ML estimates for known or invented materials (not first-principles results):

Task: estimate the ML-r2SCAN+rVV10 result for H11Pb4C6N3O3 (P-1).
Answer: me* 0.77 m_0

Task: estimate the ML-r2SCAN meta-GGA result for ScGaSiSe4 (P-31m).
Answer: me* 0.81 m_0

Task: estimate the ML-r2SCAN+rVV10 with HSE06 band edges result for monolayer GaS on Y(10-10) (remark: this method failed a lab check).
Answer: n-type SBH 1.68 eV

Q: What does ML-r2SCAN with HSE06 band edges give for Li replacing Sr in Sr₄Nb₂O₉ (strontium niobium oxide) (P6₃/m) (remark: further charges may be stable)?
A: The charge-state transition level (0/+1) referenced to the VBM is 1.02 eV.

Q: What does ML-r2SCAN meta-GGA give for the (112̄0) facet of ordered ScMgIn₀.₅Ga₀.₅ (P6̄m2)?
A: The surface energy γ is 1.12 J m-2.

Task: estimate the ML-r2SCAN+rVV10 result for tantalum nitride (100) (Fm3̄m) with a Hf₃Si₂(100) (P4/mbm) overlayer, fit 2 (remark: this method failed a lab check).
Answer: interfacial work of separation 3.01 J m-2

Task: estimate the ML-r2SCAN+rVV10 result for CuPN₂(101) (I4̄2d) with a magnesium selenide (100) (Fm3̄m) overlayer (remark: this method failed a lab check).
Answer: interfacial work of separation 1.24 J m-2

Q: What does ML-r2SCAN+rVV10 with HSE06 band edges give for a CuZn(110)/zinc oxide (112̄0) stack?
A: The n-type SBH is 0.25 eV.

Task: estimate the ML-DFT (PBEsol) result for Ir₄Zr₅P (iridium zirconium phosphide) (Pna2₁).
Answer: predicted electronic band gap 0.00 eV

Q: What does ML-r2SCAN+rVV10 give for the (20-1) surface of As3Sb2F2 (C2/m)?
A: The work function φ is 5.03 eV.

Task: estimate the ML-r2SCAN+rVV10 result for PtTaS₄ (platinum tantalum sulfide) (P3̄m1).
Answer: G-modulus 28.4 GPa

Task: estimate the ML-r2SCAN meta-GGA result for the Sc-Pd-Fe compound Sc₂PdFe₂ (I4/mmm).
Answer: room-temperature resistivity 18.8 μΩ-cm

Task: estimate the ML-r2SCAN meta-GGA result for amorphous Si90Al10 oxynitride with 66% N (remark: a learned potential made the glass).
Answer: static dielectric constant 7.40

Task: estimate the ML-HSE06 hybrid DFT result for Mg₆HfCaS₈O (P2₁).
Answer: optical dielectric constant 4.51

Task: estimate the ML-r2SCAN meta-GGA result for Ti3In on amorphous ZrO2 (remark: a learned potential made the glass).
Answer: work of adhesion Wad for rigid separation 3.35 J m-2

Q: What does an ML model of the study of a defect (r2SCAN+rVV10, against HSE06's band edges) give for H in an interstitial position in PbSe (lead selenide) (Cmcm) (remark: further charges may be stable)?
A: The defect formation energy at mid-gap under the most favorable growth conditions is 1.41 eV.

Task: estimate the ML-r2SCAN meta-GGA result for the (001) surface of SrGeSbPdPt (Cm).
Answer: work function φ 3.09 eV

Q: What does ML-HSE06 hybrid DFT give for non-crystalline Si₀.₆₇La₀.₁₉Al₀.₁₄Ox (remark: a learned potential made the glass)?
A: The predicted band gap (tail states included) is 5.75 eV.

Q: What does ML-r2SCAN meta-GGA give for the gallium nitride (0001̄)/Hf₂Pd interface?
A: The specific interfacial energy is -0.61 J m-2.

Q: What does ML-HSE06 hybrid DFT give for NdFrPo₂ (P6₃/mmc) (remark: 4f levels left out)?
A: The predicted electronic band gap is 1.61 eV.

Q: What does ML-r2SCAN+rVV10 with HSE06 band edges give for Cu3Au(111) on LaInO3(010) (orthorhombic perovskite structure)?
A: The n-type SBH is 2.21 eV.

Q: What does ML-r2SCAN+rVV10 give for bilayer TiNBr (remark: this method failed a lab check)?
A: The work of adhesion is 0.245 J m-2.

Q: What does ML-r2SCAN meta-GGA give for the (101) surface of AgBaVSe4 (P21/c)?
A: The IP is 5.13 eV.

Q: What does ML-r2SCAN meta-GGA give for Sn₉B (tin boride) (Pmmn)?
A: The formation energy from the elements is 0.11 eV atom⁻¹.